Neural-network predictions for materials that may not exist (not first-principles results)

Calculations on the PdGa5/gallium phosphide (100) metal-semiconductor junction with ML-r2SCAN yield an interface energy of 0.66 J/m².
Calculations on the dimolybdenum nitride/diamond(100) metal-semiconductor junction with ML-r2SCAN yield an interface energy of 3.92 J/m².
With ML-r2SCAN, we obtain for the yttrium dihydride/diamond(100) metal-semiconductor junction an interface energy of 3.16 J/m².
Calculations on the YCu2/AlGaN2(0001) metal-semiconductor junction with ML-r2SCAN yield an interface energy of 0.23 J/m².